Predictions of a model fitted to DFT for known or invented materials (not simulated directly)

When Li3DyP2 in P-1 is calculated with ML-r2SCAN meta-GGA (remark: 4f levels left out), the band gap pressure coefficient is -49 meV/GPa.
When NaSF5 in I-4 is calculated with ML-r2SCAN meta-GGA, the band gap pressure coefficient is -9 meV/GPa.
We ran ML-r2SCAN+U on Ca2 Co1 Ge4 Mg1 O12 in Pmmn and found that its band gap pressure coefficient is 4 meV/GPa.
We ran ML-r2SCAN+rVV10 on Cu2C6N5H4Br in P21 and found that its band gap pressure coefficient is -6 meV/GPa.
When O8 Ru3 Sr2 in C2/m is calculated with ML-r2SCAN meta-GGA, the band gap pressure coefficient is -9 meV/GPa.
We ran ML-r2SCAN meta-GGA on ScGaN2 in R-3m and found that its band gap pressure coefficient is 4 meV/GPa.
We ran ML-r2SCAN+U on Mg1 Mn1 O6 Sm2 in P21/c (remark: 4f levels left out) and found that its band gap pressure coefficient is 24 meV/GPa.
When Cl6 Cs2 Mo1 in Fm-3m is calculated with ML-r2SCAN+U+rVV10, the band gap pressure coefficient is -71 meV/GPa.
We ran ML-r2SCAN+rVV10 on Ca3Sr3Sb2N2 in P63/mmc and found that its band gap pressure coefficient is -34 meV/GPa.
When B1 Bi1 O3 in P21/c is calculated with ML-r2SCAN meta-GGA, the band gap pressure coefficient is -26 meV/GPa.
When B2 Ga1 Pm1 S6 in Cm is calculated with ML-r2SCAN meta-GGA (remark: 4f levels left out), the band gap pressure coefficient is -15 meV/GPa.
We ran ML-r2SCAN meta-GGA on Br1 O3 Pb2 Y1 in P321 and found that its band gap pressure coefficient is -46 meV/GPa.